Estimates, from a fitted model

# ML-estimated ionisation energy [eV]; ML-estimated static dielectric constant
Sn0.8Pd1.2N2, 5.26, 20
HgAu<sub>2</sub>Se<sub>2</sub>I<sub>2</sub>Br<sub>2</sub>, 6.37, 11
Sn2SbS1.22Se0.78I3, 5.51, 36
Tl<sub>3</sub>Sb<sub>2</sub>I<sub>9</sub>, 5.97, 24
BiTeS<sub>2</sub>F<sub>6</sub>, 7.05, 12
PtBrCl, 6.73, 5.8
CaHfS2Te, 5.76, 25
CdMg<sub>2</sub>H<sub>2</sub>BrN<sub>3</sub>, 6.01, 8
CaLi<sub>4</sub>P<sub>2</sub> (#166), 4.01, 14
technetium ditelluride, 5.08, 21
Ga<sub>0.8</sub>B<sub>0.2</sub>N, 6.48, 10
aluminum monoselenide, 5.89, 8
CdSiSb<sub>2</sub>, 5.02, 15
ZrF<sub>5</sub>, 10.94, 8
Cs0.6K2.4Sb2I9, 5.90, 15
BrInSe, 6.91, 10
Na4BaO6C6N6, 7.06, 6.4
Ba<sub>3</sub>As<sub>4</sub>O<sub>13</sub>, 7.66, 9
Cu<sub>2</sub>Ge<sub>3</sub>N<sub>4</sub>H<sub>5</sub>ClBr<sub>2</sub>, 5.81, 6.6
Al<sub>2</sub>CdSiS<sub>6</sub>, 7.06, 9
SnH<sub>5</sub>CCl<sub>3</sub>Ge<sub>2</sub>, 6.64, 8
Li3La2Sb3S9, 5.73, 29
SnH<sub>5</sub>SI<sub>3</sub>N<sub>2</sub>, 5.73, 7.3
TeCl2, 6.64, 9
Si<sub>2</sub>P<sub>6</sub>O<sub>19</sub>, 10.38, 4.8
Ge2NdCl7, 7.32, 11
LiCdSb, 4.66, 19
La<sub>2</sub>Zn<sub>12</sub>Cd<sub>3</sub>P<sub>12</sub>, 4.95, 21